Task: estimate the ML-r2SCAN+rVV10 with HSE06 band edges result for the tetragonal HfO2(100)/monoclinic ZrS3(001) interface.
Answer: valence offset (film less substrate) 0.13 eV